# Values estimated by a neural network for real and hypothetical materials (not first-principles results)

At the ML-DFT (r2SCAN) level, the (010) surface of Au2O3 [Fdd2] (from the bulk band edges) shows an IP of 6.77 eV.

According to ML-DFT (r2SCAN), the (010) face of Ba4Ta6Tl4O25 [Pc] (from the bulk band edges) has an IP of 6.52 eV.

According to ML-DFT (r2SCAN), the (10-10) surface of Ti4GeTe3O16 [R32] (from the bulk band edges) has an IP of 7.19 eV.

At the ML-hybrid DFT (HSE06) level, the (111) face of Sc2Ge2O7 [C2/m] (from the bulk band edges) shows an IP of 8.19 eV.

At the ML-hybrid DFT (HSE06) level, the (001) face of Ba2TiTe4 [P21/m] (from the bulk band edges) shows an IP of 4.25 eV.

According to ML-DFT (r2SCAN), the (011) face of Li5InSe4 [Pmmn] (from the bulk band edges) has an IP of 5.42 eV.

According to ML-hybrid DFT (HSE06), the (001) face of KNbO2F2 [P21/m] (from the bulk band edges) has an IP of 7.44 eV.

According to ML-DFT (r2SCAN), the (011) face of SrSeO3 [Pnma] (from the bulk band edges) has an IP of 6.03 eV.

At the ML-DFT (r2SCAN) level, the (10-14) surface of YSb5O12 [R-3m] (from the bulk band edges) shows an IP of 6.87 eV.

According to ML-hybrid DFT (HSE06), the (211) face of K4MgI6 [Im-3m] (from the bulk band edges) has an IP of 6.08 eV.

According to ML-r2SCAN+rVV10, the (010) face of Sb3AsSe6 [Pmc21] (from the bulk band edges) has an IP of 5.71 eV.

At the ML-hybrid DFT (HSE06) level, the (110) surface of Li2NiSiO4 [Pmn21] (from the bulk band edges) shows an IP of 6.25 eV.

At the ML-r2SCAN+rVV10 level, the (11-20) surface of In4TiSe4S4 [R3m] (from the bulk band edges) shows an IP of 6.00 eV.

According to ML-DFT (r2SCAN), the (10-2) surface of Ca3Si8B3As2P15 [P21/c] (from the bulk band edges) has an IP of 4.93 eV.

According to ML-hybrid DFT (HSE06), the (011) face of CaSiO3 [P-1] (from the bulk band edges) has an IP of 7.61 eV.

At the ML-DFT (r2SCAN) level, the (3-2-12) face of Fe6WO12 [R-3] (from the bulk band edges) shows an IP of 6.98 eV.